| crystal | symmetry | method | result |
|---|---|---|---|
| LaSc3Al4 | Pmma, No. 51 | ML-r2SCAN | perceptual lightness L* 80.2 |
| SrIr2Ge | Pnma | ML-r2SCAN | interband ε_2 at 3 eV 12.6 |